According to ML-r2SCAN+rVV10 with HSE06 band edges, hexagonal ZnS(10-10) [4H polytype]/TiS3(001) has a conduction band discontinuity ΔE_c (positive if higher in ZnS) of 1.95 eV.